Estimates, from a fitted model

Columns: ML-estimated thermal conductivity [W/(m K)]; ML-estimated bulk modulus K [GPa]
RhKS<sub>2</sub>: 4.5 72
GdPtSb: 2.8 115
Bi<sub>3.2</sub>Er<sub>0.8</sub>Si<sub>3</sub>O<sub>12</sub>: 1.9 82
SrSc2PtS6: 2.3 66
SiSn<sub>2</sub>Se<sub>4</sub>: 0.73 24.1
TeI<sub>2</sub>N<sub>4</sub>O<sub>8</sub>: 1.2 15.4
CdO2: 5.7 131
Zn<sub>0.92</sub>Ni<sub>0.08</sub>O: 14 144
AsLaOSe<sub>2</sub> (P4/nmm): 1.6 56
CeSe2SbS: 0.61 52
Zr<sub>0.33</sub>Ti<sub>0.67</sub>SbCo: 14 134
Cu<sub>3</sub>SiSb<sub>7</sub>: 2.3 62
MgBi<sub>2</sub>Se<sub>4</sub>: 0.9 44.6
AgEuS<sub>2</sub> (R-3m): 1.3 63
MoMn2N12: 4.1 30.3
CdNi2Bi4: 12 63